Estimated by a model fitted to DFT

Compound & Method & Remark & Result \\
\hline
RuO2 (100) on Mo3Ga (110) & ML-r²SCAN+rVV10 & - & separation work 4.27 J/m2 \\
P-31c Ti3O(0001) on P63/mmc Ta2GaC(0001) & ML-r²SCAN+rVV10 & - & separation work 5.21 J/m2 \\
TaN (10-10) (P-62m) on MnTiO3 (0001) & ML-r²SCAN+rVV10 & this method failed a lab check: work of separation & separation work 2.68 J/m2 \\
Pnnm NiSb2(010) on Pbcn CaNb2O6(010) & ML-r²SCAN+rVV10 & this method failed a lab check: work of separation & separation work 0.47 J/m2 \\
Pd7Se4 (010) on NbAs (103) & ML-r²SCAN+rVV10 & - & separation work 1.93 J/m2 \\
P213 PdGa(110) on P2/c ZnWO4(010) & ML-r²SCAN+rVV10 & this method failed a lab check: work of separation & separation work 0.78 J/m2 \\
TaO2 (110) on SmRh (110) & ML-r²SCAN+rVV10 & - & separation work 2.38 J/m2 \\
cubic TaN (100) on PbS (100) & ML-r²SCAN+rVV10 & this method failed a lab check: work of separation & separation work 1.58 J/m2 \\
LaRh2 (100) on LuMg (110) & ML-r²SCAN+rVV10 & - & separation work 3.28 J/m2 \\
FePt (001) on HfMo2 (111) & ML-r²SCAN+rVV10 & - & separation work 5.22 J/m2 \\
I41/amd Mo2N(101) on P63/mmc Ru(10-10) & ML-r²SCAN+rVV10 & - & separation work 5.56 J/m2 \\
Ir3Si4 (100) on KMgF3 (100) & ML-r²SCAN+rVV10 & this method failed a lab check: work of separation & separation work 0.48 J/m2 \\
Fd-3m NdMg2(111) on R-3m Sr3P2O8(0001) & ML-r²SCAN+rVV10 & this method failed a lab check: work of separation & separation work 0.75 J/m2 \\
ErAs (100) on ZrRu (111) & ML-r²SCAN+rVV10 & - & separation work 2.66 J/m2 \\
MoP2 (111) on Ga (111) & ML-r²SCAN+rVV10 & - & separation work 1.8 J/m2 \\
Sm (0001) on YSi (010) & ML-r²SCAN+rVV10 & - & separation work 1.78 J/m2 \\
Cu (111) coating on β-NaFeO2-type LiGaO2 (010) & ML-r²SCAN+rVV10 & this method failed a lab check: a work of adhesion's change between two substrates & ideal work of separation (W_sep) 1.29 J/m2 \\
Cu(001) on Mg-ended MgB2(0001) (aluminium diboride structure) & ML-r²SCAN+rVV10 & this method has passed no lab check, and failed one on pairs that react & ideal work of separation (W_sep) 2.87 J/m2 \\
Y2C3 (100) on LiI (100) & ML-r²SCAN+rVV10 & this method failed a lab check: work of separation & separation work 0.73 J/m2 \\
TaS2 (0001) on Ho (0001) & ML-r²SCAN+rVV10 & - & separation work 3.07 J/m2 \\
Im-3m V(110) on Pm-3m ZrIr3(110) & ML-r²SCAN+rVV10 & - & separation work 6.08 J/m2 \\
Ti2N (210) on RuAl2 (111) & ML-r²SCAN+rVV10 & this method failed a lab check: work of separation & separation work 3.14 J/m2 \\
hexagonal YSi2 (10-11) on trigonal SiO2 (10-10) & ML-r²SCAN+rVV10 & this method failed a lab check: work of separation & separation work 2.25 J/m2 \\
Hf (0001) coating on In2O3 (11−20) (corundum type) & ML-r²SCAN+rVV10 & this method failed a lab check: a work of adhesion's change between two substrates & ideal work of separation (W_sep) 4.79 J/m2 \\